Machine-learning estimates, not calculations

We ran ML-estimated r2SCAN+rVV10 on La(001) on Ti-terminated Ti3SiC2(0001) (312 MAX type) (remark: this method has passed no lab check, and failed one on pairs that react) and found that its work of separation is 2.4 J m⁻². We ran ML-estimated r2SCAN+rVV10 on the monoclinic Cu6Sn5(001)/orthorhombic Sc2S3(001) interface (remark: this method failed a lab check: work of separation) and found that its work of separation is 0.8 J m⁻². When Pnma Co2Si(001) on P6/mmm TaB2(10-11) is calculated with ML-estimated r2SCAN+rVV10, the work of separation is 3.8 J m⁻². We ran ML-estimated r2SCAN+rVV10 on the cubic ZrCoBi(110)/cubic RuTe2(100) interface and found that its work of separation is 1.8 J m⁻². We ran ML-estimated r2SCAN+rVV10 on the hexagonal TaB2(10-12)/cubic Yb(100) interface and found that its work of separation is 2.6 J m⁻². We ran ML-estimated r2SCAN+rVV10 on the orthorhombic TaVO5(101)/tetragonal Bi2O2Se(112) interface and found that its work of separation is 0.5 J m⁻². We ran ML-estimated r2SCAN+rVV10 on the tetragonal Nb5Se4(100)/hexagonal Nb3S4(10-10) interface and found that its work of separation is 1.8 J m⁻². When the tetragonal V3B2(201)/cubic Pt(100) interface is calculated with ML-estimated r2SCAN+rVV10, the work of separation is 5.6 J m⁻². When the hexagonal MoSe2(0001)/tetragonal AuBr(001) interface is calculated with ML-estimated r2SCAN+rVV10, the work of separation is 0.2 J m⁻². When the cubic ScRh3(111)/rhombohedral B6O(0001) interface is calculated with ML-estimated r2SCAN+rVV10 (remark: this method failed a lab check: work of separation), the work of separation is 4.5 J m⁻². When the cubic LaCd(100)/hexagonal Ti2AlN(0001) interface is calculated with ML-estimated r2SCAN+rVV10, the work of separation is 2.8 J m⁻². When the hexagonal SrPd5(0001)/tetragonal ZrS(001) interface is calculated with ML-estimated r2SCAN+rVV10, the work of separation is 2 J m⁻². We ran ML-estimated r2SCAN+rVV10 on the cubic NdTe(100)/rhombohedral Bi2Te2Se(0001) interface (remark: this method failed a lab check: work of separation) and found that its work of separation is 0.5 J m⁻². When Ce(001) on LaPO4(001) (monazite type) is calculated with ML-estimated r2SCAN+rVV10 (remark: this method failed a lab check: a work of adhesion's change between two substrates), the work of separation is 1.2 J m⁻². When Ccce AuSn4(110) on Fm-3m PrH2(110) is calculated with ML-estimated r2SCAN+rVV10, the work of separation is 1.4 J m⁻². We ran ML-estimated r2SCAN+rVV10 on R-3m CuRhO2(10-14) on F-43m AlSb(110) and found that its work of separation is 2.1 J m⁻².